Estimates, from a fitted model

For each compound: ML-estimated band gap E_g [electron volts]; ML-estimated formation energy [eV/atom]; ML-estimated bulk modulus [GPa]; ML-estimated T_m [K]
MgRu0.03Hg0.97Si2P4 2.0, -0.35, 87, 1325
Gd0.58Yb0.42VO4 3.6, -3.1, 131, 1966
AgScTiO4 (Imma) 2.9, -2.8, 139, 1612
Ba0.8Zn0.2Se 2.8, -2.0, 41.7, 1638
Ca2.76Sr0.24SiCl2O4 6.5, -3.2, 69, 1723
Li2In2SiO6 4.6, -2.4, 107, 1642
ScSm0.15Ag0.85P2Se6 1.6, -0.70, 32.2, 1094
In4Si2PtPb2Se14 1.7, -0.56, 31.6, 1068
KGeAuSe3 1.9, -0.57, 18.1, 827
Li2Al2GeS6 3.8, -1.2, 33.9, 1150
SrMgHfSe4 2.0, -1.7, 46.6, 1523
ordered Hg0.75Zn1.25Si0.25Sn0.75S4 2.5, -0.66, 44.0, 1151
CuI2 1.5, -0.23, 17.6, 649
BaNCl0.96I0.04O3 4.2, -1.5, 31.6, 905
Ag2Ge3Sb2Te8 0.50, -0.14, 34.7, 762
Mg0.994Cr3Al0.003O3.001 0.78, -1.9, 144, 1920
Al4ZnAs4S (#160) 2.2, -0.69, 72, 1819
W7TiSe16 (P-6m2) 1.3, -0.65, 51, 1537
Cu1.8624Zn0.0576O0.9N0.18 2.1, -0.44, 103, 1213
RuTeO4 1.3, -1.1, 77, 1121
NaSrBO3 5.8, -2.8, 73, 1523
Mg0.97Al0.198Ga1.782O4 5.6, -2.6, 184, 2066
Rb2SeBr6 2.1, -1.0, 16.1, 875
Ba2CoMoSe6 0.48, -1.2, 48.4, 1308